These calculated values have been blurred a little, so none is exact

approximate r²SCAN gives Au migration by the vacancy mechanism in TiC (space group Fm-3m) (rock-salt, on Ti's site, paired with a vacancy of Ti) (remark: The search reached its limit of time before it had tried every likely hop, so a lower path is likelier than usual; The C atoms round a vacancy of Ti can bond to each other in many ways, of which a search meets only some) a ΔEm for 3D migration of 6.93 eV.

approximate HSE gives Zn on Ga's site next to interstitial H in InGaZnO4 (space group P2/m) (an ordered alloy) a charge-state transition level (0/+) referenced to the VBM of 0.08 eV.

approximate HSE predicts that Coᵢ diffusion in zinc-blende BN (space group #216) (q=+1, unpaired electrons: 2) has a ΔEm for 3D migration of 1.38 eV.

approximate HSE gives a nearest-neighbor Fe_Ga–Si_Ga pair in beta-Ga₂O₃ (space group #12) a pair binding energy (Fe_Ga• + Si_Ga• ⇌ (Fe_Ga–Si_Ga)••, isolated defects minus complex) of -0.69 eV.